Output of a DFT surrogate for real and hypothetical materials.

ML-r2SCAN gives ScMg2Pd in Cmcm a total solar absorptance of an opaque surface of 33.4 %.
ML-r2SCAN predicts that Ca2NiAs3 in Fmmm has a total solar absorptance of an opaque surface of 55.3 %.
ML-r2SCAN gives Ba7HfZn16Ga9 in C2/m a total solar absorptance of an opaque surface of 39.9 %.
ML-r2SCAN predicts that ZrSc3Al12W8 in P-3m1 has a total solar absorptance of an opaque surface of 43.5 %.